BiCu2Pd5Sr2 (P4/mbm) was studied in ML-r2SCAN, where its phonon-limited resistivity at 300 K equals 27 μΩ cm. WZnAl2 (I4/mmm) was studied in ML-PBEsol, where its phonon-limited resistivity at 300 K equals 15 μΩ cm. Within ML-PBEsol+SOC, SrAg4Ge12 (Im-3) is found to have a phonon-limited resistivity at 300 K of 74 μΩ cm. NBeAu (P-6m2) was studied in ML-r2SCAN, where its phonon-limited resistivity at 300 K equals 18 μΩ cm.